crystal; space group; functional; remark; result
rhombohedral Na4Ti2Ge3O12; #167; ML-r2SCAN shifted to the HSE06 gap; -; α_dir(589 nm) 0.0 per μm
tetragonal BaPdZnSb2; #129; ML-DFT-r2SCAN; -; absorption cross section per unit volume of a small sphere in water from 400 to 700 nm 13.9 μm²/μm³
tetragonal Er5Ni2In; #140; ML-DFT-r2SCAN; -; luminous transmittance of a 10 nm thick film 29.3 %
cubic HfMo2O8; #198; ML-DFT-r2SCAN; -; ρ 4.46 g cm⁻³
BaSr5Co2CuNi2; P4mm; ML-r2SCAN+rVV10; -; CIE L* 76.1
orthorhombic Nb9Cu; #65; ML-DFT-r2SCAN; -; unscreened free-electron (Drude) plasma energy 5.44 eV
orthorhombic Na7K5O6; #38; ML-r2SCAN+rVV10; -; electron density-of-states effective mass 0.42 m_0
ZrCrB4; P6/mmm; ML-DFT-r2SCAN; -; optical reflectivity R at 450 nm 46.1 %
tetragonal Co2YSi; #123; ML-DFT-r2SCAN; -; spin polarization of the current 43 %
tetragonal Li2Ag2SnS4; #121; ML-r2SCAN shifted to the HSE06 gap; -; nc(589 nm) 2.55
tetragonal SrRu2Al2Pd; #123; ML-DFT-r2SCAN; -; C33 121 GPa
diamond(110) contacted by NiB; -; ML-r2SCAN with HSE06 band edges; this method failed a lab check; hole barrier height 0.89 eV
monoclinic Ca2ZrSnO6; #4; ML-r2SCAN shifted to the HSE06 gap; -; α_dir(589 nm) 0.0 per μm
orthorhombic LiAlMo4O8; #26; ML-r2SCAN+U; -; ΘD 486 K
tetragonal GaRh6Pb; #123; ML-DFT-r2SCAN; -; ε″ (interband, 5 eV) 6.64
monoclinic YU3Te12As12Se4; #8; ML-r2SCAN+rVV10; -; predicted band gap with SOC 0.24 eV